Estimated by a model fitted to DFT

surrogate r2SCAN+rVV10 run on film of Ni₂Ge(001) on Pt(110) finished: work of interfacial separation = 4.72 J m⁻²
surrogate r2SCAN+rVV10 run on film of ZnSnF₆(01-12) on SrCu₂O₂(100) finished: work of interfacial separation = 0.7 J m⁻²
surrogate r2SCAN+rVV10 run on film of Pd₃P₂S₈(0001) on InSiTe₃(0001) finished: work of interfacial separation = 0.14 J m⁻²
surrogate r2SCAN+rVV10 run on film of SnSe₂(0001) on Bi₂Te₂Se(0001) finished: work of interfacial separation = 0.23 J m⁻²